compound; space group; method; result
Pu2BTe; R-3m; ML-r²SCAN; Re εr at 633 nm wavelength 5.6
ZrNa2Cs2Te4; C222; ML-r2SCAN+rVV10 and r2SCAN; max. coupling kt² 0.00 %
Co2ScB2; Fddd; ML-r²SCAN; imaginary part of the interband dielectric function at 5 eV 8.36
K3V3O12B2; P31m; ML-r²SCAN; square of the largest thickness-shear coupling factor k 10.6 %